Estimated by a model fitted to DFT

According to surrogate r2SCAN+rVV10, In(001) (I4/mmm)/ErAs(100) (Fm-3m) has a W_sep of 0.84 J/m^2.
According to surrogate r2SCAN+rVV10, Cr2AlC(10-10) (P63/mmc)/Ar(100) (Fm-3m) (remark: this method failed a lab check: work of separation) has a W_sep of 0.18 J/m^2.
At the surrogate r2SCAN+rVV10 level, Nb3S4(10-10) (P63/m)/InSe(0001) (R3m) (remark: this method failed a lab check: work of separation) shows a W_sep of 0.74 J/m^2.
At the surrogate r2SCAN+rVV10 level, R-3m BaTiF6(01-12) on Fm-3m TmN(100) shows a W_sep of 0.72 J/m^2.
At the surrogate r2SCAN+rVV10 level, MnTiO3(0001) (R-3)/LiRhO2(0001) (R-3m) shows a W_sep of 1.57 J/m^2.
At the surrogate r2SCAN+rVV10 level, K2SnCl6(110) (Fm-3m)/Li2Se(110) (Fm-3m) shows a W_sep of 0.3 J/m^2.
According to surrogate r2SCAN+rVV10, LaRh(010) (Cmcm)/ScAlO3(100) (Pnma) (remark: this method failed a lab check: work of separation) has a W_sep of 1.35 J/m^2.
At the surrogate r2SCAN+rVV10 level, Ti2AlN(0001) (P63/mmc)/YCo5(10-10) (P6/mmm) shows a W_sep of 5.32 J/m^2.
At the surrogate r2SCAN+rVV10 level, ScPd3(111) (Pm-3m)/NbRh3(111) (Pm-3m) shows a W_sep of 4.65 J/m^2.
According to surrogate r2SCAN+rVV10, HfSi(110) (Pnma)/Ru(0001) (P63/mmc) has a W_sep of 4.1 J/m^2.
According to surrogate r2SCAN+rVV10, BaNbO3(110) (Pm-3m)/NbAs(001) (I41md) has a W_sep of 2.53 J/m^2.
According to surrogate r2SCAN+rVV10, La(001) deposited on scheelite-type HfGeO4(001) (remark: this method failed a lab check: a work of adhesion's change between two substrates) has a W_sep of 2.9 J/m^2.
According to surrogate r2SCAN+rVV10, TaS3(10-1) (P21/m)/Ta2Ni(101) (I4/mcm) has a W_sep of 2.91 J/m^2.
At the surrogate r2SCAN+rVV10 level, R-3m CuFeO2(01-12) on P63/mmc LaSeF(10-10) shows a W_sep of 0.77 J/m^2.
According to surrogate r2SCAN+rVV10, Fm-3m Ag(100) on I4/mcm Ta5Ge3(110) has a W_sep of 2.63 J/m^2.
According to surrogate r2SCAN+rVV10, Cu2ZnGeS4(110) (I-42m)/CaSnO3(010) (Pnma) has a W_sep of 0.74 J/m^2.